These calculated values have been blurred a little, so none is exact

monoclinic HfO2 in P21/c, S_O substitution next to an extra, interstitial N atom; approximate HSE06 (remark: S_O–N_i(+5) can rearrange into a lower defect; S_O–N_i(+5) may not be converged; S_O–N_i can rearrange into a lower defect; N_i can rearrange into a lower defect; a level of S_O–N_i may be missing); binding energy of the pair in charge state +5: 0.72 eV
3C-SiC, +1 state of C-site N with an adjacent C vacancy; approximate r2SCAN; activation energy for migration (in all three dimensions): 3.96 eV